In0.375Al0.4375Ga0.1875As/In0.4375Ga0.5625As on GaAs(001) was studied in ML-HSE06 + SOC (remark: this method failed a lab check), where its electron barrier from the first layer into the second equals -0.43 eV.
Within ML-HSE06 + SOC, the AlP/In0.5Al0.5As0.5Sb0.5 heterojunction, strained to InP (001) (remark: this method failed a lab check) is found to have an electron barrier from the first layer into the second of 0.55 eV.
the In0.1875Al0.8125As0.625P0.375/In0.625Al0.375P0.6875Sb0.3125 heterojunction, strained to GaAs (001) was studied in ML-HSE06 + SOC (remark: this method failed a lab check), where its electron barrier from the first layer into the second equals 0.05 eV.
Within ML-HSE06 + SOC, MgS0.1875Se0.8125/In0.625Ga0.375As0.625Sb0.375 on In0.875Al0.125As(001) (remark: this method failed a lab check) is found to have an electron barrier from the first layer into the second of -1.01 eV.
the GaAs1−xSbx (x = 0.1875)/GaAs1−xSbx (x = 0.75) heterojunction, strained to GaAs0.75Sb0.25 (001) was studied in ML-HSE06 + SOC (remark: this method failed a lab check), where its electron barrier from the first layer into the second equals 0.36 eV.
Within ML-HSE06 + SOC, the InxGa1−xAs (x = 0.5)/Hg0.25Cd0.3125Mg0.4375Se heterojunction, strained to GaSb (001) (remark: this method failed a lab check) is found to have an electron barrier from the first layer into the second of 0.35 eV.
the In0.75Al0.25As0.9375P0.0625/InAs heterojunction, strained to AlP0.875Sb0.125 (110) was studied in ML-HSE06 + SOC (remark: this method failed a lab check), where its electron barrier from the first layer into the second equals -0.36 eV.
Within ML-HSE06 + SOC, the In0.0625Ga0.9375As0.875P0.125/AlP heterojunction, strained to Ge (110) (remark: this method failed a lab check) is found to have an electron barrier from the first layer into the second of -0.19 eV.
the AlxGa1−xSb (x = 0.375)/InxGa1−xSb (x = 0.0625) heterojunction, strained to Al0.375Ga0.625Sb (110) was studied in ML-HSE06 + SOC (remark: this method failed a lab check), where its electron barrier from the first layer into the second equals -0.37 eV.
Within ML-HSE06 + SOC, Si0.25Ge0.75/Si0.125Ge0.84375Sn0.03125 on Ge(001) (remark: this method failed a lab check) is found to have an electron barrier from the first layer into the second of 0.10 eV.
Within ML-HSE06 + SOC, the AlAs1−xSbx (x = 0.0625)/InxGa1−xAs (x = 0.25) heterojunction, strained to GaAs (001) (remark: this method failed a lab check) is found to have an electron barrier from the first layer into the second of -0.32 eV.
Within ML-HSE06 + SOC, the In0.25Al0.1875Ga0.5625As/GaP1−xSbx (x = 0.1875) heterojunction, strained to InP (110) (remark: this method failed a lab check) is found to have an electron barrier from the first layer into the second of 0.12 eV.